Estimated by a model fitted to DFT

Compound; Functional; Remark; Work of separation [J m⁻²]
Tl(0001) on a Ni2B(101) substrate; estimated r2SCAN+rVV10; this method has passed no lab check, and failed one on pairs that react; 2.11
PtCoO2(01-12) [R-3m]/RuAl(110) [Pm-3m] interface; estimated r2SCAN+rVV10; -; 2.92